Surrogate-model predictions for materials that may not exist (not simulated directly):

crystal & space group & system & functional & remark & result \\
\hline
In₀.₀₆₂₅Ga₀.₉₃₇₅N/In₀.₀₆₂₅Al₀.₉₃₇₅N heterojunction (substrate: ZnO(0001)) & - & - & ML-HSE06 + spin-orbit coupling & this method failed a lab check & electron barrier from the first layer into the second 1.14 eV \\
RhIn on an InGaAs₂(110) substrate & - & - & ML-r2SCAN with HSE06 band edges & this method failed a lab check & electron barrier 0.01 eV \\
Nb₃Rh on an AlGaN₂(0001̄) substrate & - & - & ML-r2SCAN & - & interface energy 0.68 J/m² \\
AuYS₂ & Pc, no. 7 & - & ML-r2SCAN+rVV10 & - & mean electron effective mass 0.52 electron masses \\
a-Sc₀.₇₂As₀.₂₈ & - & - & ML-r2SCAN+rVV10 & a learned potential made the glass & density 3.67 g/cm³ \\
Bi₄Sn₂AuNi & Pmn2₁, no. 31 & - & ML-r2SCAN+rVV10 & - & formation energy 0.05 eV per atom \\
Ir₅Ni₅Sr₆Rb₄O₃₀(101̄0) slab & P3̄m1, no. 164 & - & ML-r2SCAN & - & surface energy 0.79 J/m² \\
CuBi₂F₁₂ & P1̄, no. 2 & - & ML-r2SCAN+U & - & hole mass 16.8 m_e \\
In₀.₁₈₇₅Ga₀.₈₁₂₅As/In₀.₉₃₇₅Ga₀.₀₆₂₅As₀.₁₈₇₅P₀.₈₁₂₅ heterojunction (substrate: InAs(001)) & - & - & ML-HSE06 + spin-orbit coupling & this method failed a lab check & electron barrier from the first layer into the second 0.25 eV \\
PtSn₂(111)/sodium iodide (100) Schottky contact, fit 2 & - & - & ML-r2SCAN+rVV10 with HSE06 band edges & this method failed a lab check & electron barrier 2.31 eV \\
In0.3125Ga0.6875As0.6875P0.3125/In0.1875Ga0.8125As on GaAs(001) & - & - & ML-HSE06 + spin-orbit coupling & this method failed a lab check & electron barrier from the first layer into the second -0.08 eV \\
Se & P3₁21, no. 152 & substitutional As & ML-HSE06 & further charges may be stable & transition level above valence band (+1/0) 0.19 eV \\
Hg0.3125Zn0.5625Mg0.125S/Cd0.3125Mg0.6875S on InP(001) & - & - & ML-HSE06 + spin-orbit coupling & this method failed a lab check & hole barrier from the first layer into the second 0.78 eV \\
ordered Mg₀.₅Cd₀.₅Te₀.₅S₀.₅ & I4/mmm, no. 139 & Te antisite on the Cd site & ML-r2SCAN+rVV10 with HSE06 band edges & further charges may be stable & transition level above valence band (0/-1) 1.04 eV \\
Tl₂LiAs₅O₁₂ & Cmm2, no. 35 & - & ML-r2SCAN & - & static dielectric constant 13.0 \\
V₃Pd on a 6H-SiC(0001) substrate & - & - & ML-r2SCAN with HSE06 band edges & this method failed a lab check & electron barrier 0.73 eV \\